Predictions of a model fitted to DFT for known or invented materials (not first-principles results)

the Pb(110) (Fm-3m)/GaBO3(10-11) (R-3c) contact was studied in ML-r²SCAN+rVV10 with HSE06 band edges (remark: this method failed a lab check), where its hole barrier equals 4.47 eV.
Within ML-r²SCAN+rVV10 with HSE06 band edges, the ThIr5(0001) (P6/mmm)/BaTiO3(11-20) (R3m) contact, fit 2 (remark: this method failed a lab check) is found to have a hole barrier of 3.29 eV.
Within ML-r²SCAN+rVV10 with HSE06 band edges, the WC(11-20) (P-6m2)/Sr2Si(001) (Pnma) contact (remark: this method failed a lab check) is found to have a hole barrier of 0.45 eV.
the Ta2C(10-10) (P-3m1)/SnO(001) (P4/nmm) contact was studied in ML-r²SCAN+rVV10 with HSE06 band edges (remark: this method failed a lab check), where its hole barrier equals 0.28 eV.
Within ML-r²SCAN+rVV10 with HSE06 band edges, the ScPd3(100) (Pm-3m)/GaAs(100) (F-43m) contact (remark: this method failed a lab check) is found to have a hole barrier of 0.39 eV.
the YAg(110) (Pm-3m)/AlGaN2(010) (Pmc21) [wurtzite (10-10)] contact was studied in ML-r²SCAN+rVV10 with HSE06 band edges (remark: this method failed a lab check), where its hole barrier equals 2.45 eV.
the TiSi2(021) (Cmcm)/ZrO2(100) (P42/nmc) contact was studied in ML-r²SCAN+rVV10 with HSE06 band edges (remark: this method failed a lab check), where its hole barrier equals 4.46 eV.
Within ML-r²SCAN+rVV10 with HSE06 band edges, the Ru(10-10) (P63/mmc)/LaSeF(10-12) (P63/mmc) contact, fit 2 (remark: this method failed a lab check) is found to have a hole barrier of 1.96 eV.
the Ta2C(01-11) (P-3m1)/BN(100) (F-43m) contact, fit 2 was studied in ML-r²SCAN+rVV10 with HSE06 band edges (remark: this method failed a lab check), where its hole barrier equals 2.72 eV.
Within ML-r²SCAN+rVV10 with HSE06 band edges, the Ta4AlC3(0001) (P63/mmc)/Li2O(111) (Fm-3m) contact (remark: this method failed a lab check) is found to have a hole barrier of 2.14 eV.
the PtCoO2(01-12) (R-3m)/Te4O9(0001) (R-3) contact was studied in ML-r²SCAN+rVV10 with HSE06 band edges (remark: this method failed a lab check), where its hole barrier equals 2.79 eV.
Within ML-r²SCAN+rVV10 with HSE06 band edges, the PdTe2(0001) (P-3m1)/Mg2Ge(110) (Fm-3m) contact (remark: this method failed a lab check) is found to have a hole barrier of 0.20 eV.
Within ML-r²SCAN+rVV10 with HSE06 band edges, the Pt(111) (Fm-3m)/Ba3P2O8(0001) (R-3m) contact (remark: this method failed a lab check) is found to have a hole barrier of 1.46 eV.
the TbHg(111) (Pm-3m)/SrZrO3(101) (Pnma) contact, fit 2 was studied in ML-r²SCAN+rVV10 with HSE06 band edges (remark: this method failed a lab check; 4f levels left out), where its hole barrier equals 4.74 eV.
Within ML-r²SCAN+rVV10 with HSE06 band edges, the Ni3P(101) (I-4)/CaMoO4(112) (I41/a) contact (remark: this method failed a lab check) is found to have a hole barrier of 4.06 eV.
Within ML-r²SCAN+rVV10 with HSE06 band edges, the TaN(10-10) (P-62m)/LaCuOS(102) (P4/nmm) contact (remark: this method failed a lab check) is found to have a hole barrier of 1.61 eV.
Within ML-r²SCAN+rVV10 with HSE06 band edges, the Ta2N(0001) (P-31m)/Ga4GeO8(001) (C2/m) contact (remark: this method failed a lab check) is found to have a hole barrier of 3.57 eV.
the Y2C(0001) (R-3m)/HfO2(111) (Fm-3m) contact was studied in ML-r²SCAN+rVV10 with HSE06 band edges (remark: this method failed a lab check), where its hole barrier equals 4.75 eV.
P-3m1 TiTe2(0001) on Fm-3m NaCl(100) was studied in ML-r²SCAN+rVV10 with HSE06 band edges (remark: this method failed a lab check), where its hole barrier equals 2.66 eV.
Within ML-r²SCAN+rVV10 with HSE06 band edges, the ScRh3(111) (Pm-3m)/AlPO4(0001) (P3121) contact (remark: this method failed a lab check) is found to have a hole barrier of 4.87 eV.
the YSi2(101) (I41/amd)/Ba3As14(010) (P21/c) contact was studied in ML-r²SCAN+rVV10 with HSE06 band edges (remark: this method failed a lab check), where its hole barrier equals 0.97 eV.
Within ML-r²SCAN+rVV10 with HSE06 band edges, the LiPd(10-11) (P-6m2)/Ba3P2O8(0001) (R-3m) contact (remark: this method failed a lab check) is found to have a hole barrier of 4.84 eV.
Within ML-r²SCAN+rVV10 with HSE06 band edges, the Pt3Si(110) (C2/m)/RuSi(100) (P213) contact, fit 2 (remark: this method failed a lab check) is found to have a hole barrier of 0.22 eV.
Within ML-r²SCAN+rVV10 with HSE06 band edges, the TiB2(0001) (P6/mmm)/NdSF(001) (P4/nmm) contact (remark: this method failed a lab check; 4f levels left out) is found to have a hole barrier of 2.42 eV.